Surrogate-model predictions

| Formula | Method | Remark | Result |
|---|---|---|---|
| film of hexagonal Sr(10-11) on cubic Mo3Ga(110) | ML-predicted r2SCAN+rVV10 | - | work of interfacial separation 2.43 J/m² |
| Ir(001) bonded to Si2N2O(110) (sinoite type) | ML-predicted r2SCAN+rVV10 | this method failed its lab check | work of separation (WoS) 2.32 J/m² |
| P21/m HfTe3(001) on P63/mmc MgMoN2(0001) | ML-predicted r2SCAN+rVV10 | this method failed a lab check: work of separation | work of interfacial separation 1.37 J/m² |
| P42/mnm GeO2(100) on C2/m Zn2V2O7(110) | ML-predicted r2SCAN+rVV10 | - | work of interfacial separation 0.92 J/m² |
| film of cubic InTe(100) on tetragonal BaAu2O4(101) | ML-predicted r2SCAN+rVV10 | this method failed a lab check: work of separation | work of interfacial separation 0.89 J/m² |
| film of orthorhombic V6Si5(010) on cubic ZrC(100) | ML-predicted r2SCAN+rVV10 | - | work of interfacial separation 2.99 J/m² |
| film of monoclinic Ba2TiO4(001) on monoclinic BiVO4(110) | ML-predicted r2SCAN+rVV10 | - | work of interfacial separation 0.94 J/m² |
| film of trigonal BaMg2Bi2(0001) on tetragonal NdOCl(001) | ML-predicted r2SCAN+rVV10 | - | work of interfacial separation 0.35 J/m² |
| film of orthorhombic Y3TaO7(010) on cubic K3OI(100) | ML-predicted r2SCAN+rVV10 | - | work of interfacial separation 1.41 J/m² |
| film of tetragonal CuAl2(101) on cubic V(110) | ML-predicted r2SCAN+rVV10 | - | work of interfacial separation 3.69 J/m² |
| film of orthorhombic InS(010) on trigonal Nd2O2S(0001) | ML-predicted r2SCAN+rVV10 | - | work of interfacial separation 0.76 J/m² |
| film of orthorhombic Cr3C(011) on hexagonal Os(10-10) | ML-predicted r2SCAN+rVV10 | - | work of interfacial separation 6.33 J/m² |
| Fd-3m YIr2(110) on Fdd2 Au2O3(010) | ML-predicted r2SCAN+rVV10 | this method failed a lab check: work of separation | work of interfacial separation 3.95 J/m² |
| film of cubic Pt(111) on orthorhombic Cu2GeTe3(010) | ML-predicted r2SCAN+rVV10 | - | work of interfacial separation 1.95 J/m² |
| film of hexagonal TaGe2(0001) on trigonal Ge2Sb2Te5(0001) | ML-predicted r2SCAN+rVV10 | this method failed a lab check: work of separation | work of interfacial separation 1.06 J/m² |
| film of orthorhombic Cu3Ge(001) on hexagonal LaCu2(10-11) | ML-predicted r2SCAN+rVV10 | - | work of interfacial separation 2.4 J/m² |